Approximate values from a learned model

ML-r2SCAN+U run on Sc₂MgTe₄ (I4/mmm) (remark: without LO-TO splitting) finished: maximum zone-center phonon frequency (no LO-TO splitting) = 260 1/cm
ML-r2SCAN+rVV10 with HSE06 band edges run on HgIn₄As₄Se (R3m), substitutional lanthanum impurity at the mercury site (La_Hg), Δμ at the growth limit of lowest defect ΔHf (remark: further charges may be stable) finished: formation energy (EF = Eg/2) = 1.27 eV
ML-r2SCAN+rVV10 run on C5H5AgClN5O4 (P-1) finished: average electron effective mass = 6.1 m_e
an ML model of a dielectric-dependent hybrid + SOC run on Sr₀.₅Pb₀.₅Zr₀.₇₅Ti₀.₂₅O₃/Ag₀.₅K₀.₅NbO₃ heterojunction, strained to PbTiO₃ (001) (remark: this method failed a lab check) finished: conduction band lineup (K₀.₅Ag₀.₅NbO₃ measured from Sr₀.₅Pb₀.₅Zr₀.₇₅Ti₀.₂₅O₃) = -1.41 eV
ML-r2SCAN meta-GGA run on AlAs(110)–Ni interface finished: interface energy E_int = 0.89 J/m2
an ML model of a dielectric-dependent hybrid + SOC run on KTaO₃/LaScO₃ heterojunction, strained to LaInO₃ (001) (remark: this method failed a lab check) finished: conduction band lineup (LaScO₃ measured from KTaO₃) = 2.46 eV
ML-r2SCAN+U run on BaSrMnO₄ (P3̄m1) (remark: without LO-TO splitting) finished: maximum zone-center phonon frequency (no LO-TO splitting) = 690 1/cm
ML-r2SCAN+rVV10 run on Hf₂SSe₂ (R3̄m) finished: estimated bandgap energy = 0.00 eV
ML-r2SCAN+rVV10 run on amorphous HfZrYOx (Hf:Zr:Y = 44:35:21) (remark: a learned potential made the glass) finished: mass per unit volume = 7.22 g/cc
ML-PBEsol + SOC run on scandium arsenide (Fm3̄m) finished: resistivity ρ at 300 K = 17.4 micro-ohm cm
ML-r2SCAN meta-GGA run on Tb (P63/mmc), dilute Si solute finished: ΔH_sol (elemental solute reference) = -1.10 eV
ML-r2SCAN+rVV10 with HSE06 band edges run on single-layer ZrS₂/PtTe interface (remark: this method failed a lab check) finished: n-type SBH = 0.29 eV
ML-GGA-PBEsol run on Ga₃Cu₂₁Zn₂Sc₁₀ (Cmcm) finished: formation enthalpy = -0.32 eV/atom
ML-rev-vdW-DF2 run on Pa₂Te (P4/nmm) finished: estimated bandgap energy = 0.00 eV
ML-r2SCAN+rVV10 with HSE06 band edges run on Sr₃In₂P₄ (Pnnm), substitutional promethium impurity at the strontium site (Pm_Sr), Δμ at the growth limit of lowest defect ΔHf (remark: further charges may be stable) finished: formation energy (EF = Eg/2) = 0.36 eV
ML-r2SCAN meta-GGA run on amorphous N56Si38Hf6 at 3.084 g/cm³ (remark: a learned potential made the glass) finished: low-frequency dielectric constant = 9.7
ML-r2SCAN+rVV10 run on Pa₂Si₃SbO₁₅ (Imm2) finished: average electron effective mass = 17.2 m_e
ML-r2SCAN+rVV10 with HSE06 band edges run on Bi₂O₃(010)–Al₃Sc(111) interface finished: n-type SBH = 0.92 eV
ML-r2SCAN+rVV10 run on COSF₂ (P2₁/c) finished: hole effective mass mh* = 7.0 m_e
ML-r2SCAN+rVV10 run on Pbcn W2C(101) on R-3m TlBiS2(10-14) (remark: this method failed a lab check) finished: ideal work of separation = 2.61 J/m2
ML-r2SCAN meta-GGA run on crystalline Ti₃ZrN₄ in contact with amorphous HfSiO₄ (remark: a learned potential made the glass; this method failed a lab check) finished: effective workfunction Φ_eff = 3.84 eV
ML-r2SCAN+rVV10 with HSE06 band edges run on cubic GaN(110) covered by monoclinic YTaO₄(001) finished: valence band lineup (YTaO₄ measured from GaN) = -1.55 eV
ML-r2SCAN with HSE06 band edges run on CuYO₂ (R3̄m), substitutional fluorine impurity at the oxygen site (F_O), Δμ at the growth limit of lowest defect ΔHf (remark: further charges may be stable) finished: formation energy (EF = Eg/2) = 2.25 eV
ML-r2SCAN+rVV10 with HSE06 band edges run on orthorhombic Sr₂Ta₂O₇(010) with a β-W(100) overlayer (remark: this method failed a lab check) finished: n-type SBH = 0.00 eV